# A fitted model's guesses for materials that may not exist

According to ML-r²SCAN with HSE06's shift, Si₀.₇₁P₀.₁₄Al₀.₁Ta₀.₀₅O₂.₀₄ glass (remark: a learned potential made the glass; this method failed a lab check) has a predicted Tauc gap energy ET of 6.05 eV.
According to ML-HSE, SrAl4O7 in Pnma has a high-frequency dielectric constant ε∞ of 2.62.
According to ML-HSE, an actinium-on-yttrium antisite (AcY) in orthorhombic Ac₃YO₆ in Cmc2₁, #36 (remark: further charges may be stable) has a (+/0) donor level above the valence band of 0.61 eV.
At the ML model of an optimally tuned hybrid level, monoclinic P₄O₈ in C2/c, #15 shows a predicted bandgap of 7.72 eV.
At the ML-r²SCAN level, the (112) surface of Ca2PtIn2 in Immm shows a r²SCAN ΔE_ads(H) of -0.48 eV.
According to ML-HSE, monoclinic Y₃HgO₈ in P2₁/c, #14 has a high-frequency dielectric constant ε∞ of 4.48.
According to ML-HSE, monoclinic BH₈C₇SeN₄O₇ in Pc, #7 has a static dielectric constant κ of 4.63.
According to ML-r²SCAN+rVV10, the R3̄m RbTmO₂ (0001)/F4̄3m GaP (110) interface (remark: this method failed a lab check) has a work of separation of 0.30 J/m2.
According to ML-r²SCAN, tetragonal Ag₁₆Zn₈TiSi₇Se₃₂ in I4̄, #82 has an electronic part of the relative permittivity at the r²SCAN level of 7.33.
At the ML-HSE06 + SOC level, the junction between MgSeTe (Te content 6.25%) and Hg₀.₃₇₅Mg₀.₆₂₅S₀.₉₃₇₅Se₀.₀₆₂₅ on a (001) MgSe₀.₉₃₇₅Te₀.₀₆₂₅ substrate (remark: this method failed a lab check) shows a VBO (MgSe₀.₉₃₇₅Te₀.₀₆₂₅ relative to Hg₀.₃₇₅Mg₀.₆₂₅S₀.₉₃₇₅Se₀.₀₆₂₅) of 0.00 eV.
At the ML-r²SCAN level, Mo₀.₆₁B₀.₂₂Nb₀.₁₇ glass (remark: a learned potential made the glass) shows a mass density ρm of 8.92 g cm⁻³.
According to ML-r²SCAN+rVV10 with HSE06 band edges, P-3m1 CaMg2Sb2(0001) on I-42d CuGaS2(101) has a VBO (CaMg₂Sb₂ relative to CuGaS₂) of 0.97 eV.